Surrogate-model predictions

We ran surrogate HSE06 on the N_i-N_i complex in monoclinic HfO2 in P21/c and found that its pair binding energy (N_i(-1) + N_i(-1) → N_i–N_i(-2)) is 0.64 eV.
We ran ML-predicted HSE06 on a complex of a Mn_Al substitution and a Sn_Al substitution in wurtzite AlN and found that its binding energy with pair and constituents neutral is 3.01 eV.
We ran ML-estimated r2SCAN on As(Si) diffusing via V(Si) in charge state +3 in SiC (3C) and found that its migration energy is 6.66 eV.
We ran ML-r2SCAN on Cd_i carrying total charge +2 in Al2O3 (θ-phase) and found that its diffusion barrier is 0.78 eV.
We ran ML-estimated HSE06 on interstitial C next to interstitial Fe in silicon (remark: shallow levels aren't counted) and found that its energy of the 0/-1 transition above the valence band top is 1.04 eV.
We ran ML-HSE06 on Ti on Ga's site next to interstitial H in wurtzite GaN and found that its binding energy (positive if they attract) (between neutral defects) is 1.69 eV.
We ran surrogate HSE06 on a nearest-neighbor pair of a zirconium interstitial and a hydrogen interstitial in monoclinic ZrO2 in P21/c and found that its pair binding energy (H_i(-1) + Zr_i(0) → H_i–Zr_i(-1)) is 0.8 eV.